Neural-network predictions:

| Compound | Symmetry | System | Functional | Remark | Result |
|---|---|---|---|---|---|
| tetragonal CuGaSe2(101) covered by fcc Ag(111) | - | - | ML-r²SCAN+rVV10 | this method failed a lab check | ideal work of separation 0.99 J/m2 |
| 4H-SiC channel with a La2Ba2O5 dielectric | - | - | ML-r²SCAN with hybrid band edges | a learned potential made the glass; this method failed a lab check | E_c(La2Ba2O5) - E_c(4H-SiC) -0.32 eV |
| Si24.7Al11.4Zr3.1O36.4N24.3 glass | - | - | ML-r²SCAN+rVV10 | a learned potential made the glass | tensile modulus 153 GPa |
| AgBSe2 | I-42d | (100) surface, from the bulk band edges | ML-r2SCAN | - | valence band maximum below the vacuum level 5.50 eV |
| Ba6N3ClF2 | #164 | - | ML-r²SCAN+rVV10 | - | effective hole mass 3.4 m0 |
| CrCoB8 | P21212 | (021) surface | ML-r2SCAN | - | surface energy γ 2.36 J/m2 |
| La4Si2O7Se3 | I41/amd | N on O's site, in the growth that favours it most | ML-r²SCAN with HSE06 band edges | further charges may be stable | defect formation enthalpy with the Fermi energy at midgap 0.13 eV |
| Te-S-Ge glass (22 at.% S and 16 at.% Ge, balance Te) | - | - | ML-r²SCAN with HSE06's shift | a learned potential made the glass; this method failed a lab check | estimated optical band gap E_g from the Tauc plot 0.73 eV |